Output of a DFT surrogate:

## AgSnCl2F (P-1, #2), (011) face, from the bulk band edges
ML-HSE06 results
ionization energy: 6.79 eV

## Mg4P6SeN12 (Pc, #7), (101) face, from the bulk band edges
ML-r²SCAN results
ionization energy: 6.24 eV

## RaNiB2O5 (P2_1/c, #14), (11-1) face, from the bulk band edges
ML-HSE06 results
ionization energy: 6.28 eV

## Be7Al2C2N4 (R-3c, #167), (10-17) face, from the bulk band edges
ML-HSE06 results
ionization energy: 4.32 eV

## cubic Mg3Sb2, (111) face, from the bulk band edges
ML-HSE06 results
ionization energy: 4.57 eV

## Tl2Li2P2Se6 (C2/m), (100) surface, from the bulk band edges
ML-r2SCAN+rVV10 results
ionization energy: 5.26 eV

## Cs2CaGeS4 (P2_1/c, #14), (100) face, from the bulk band edges
ML-HSE06 results
ionization energy: 5.21 eV

## SnTeS3 (P2, #3), (10-1) face, from the bulk band edges
ML-HSE06 results
ionization energy: 5.47 eV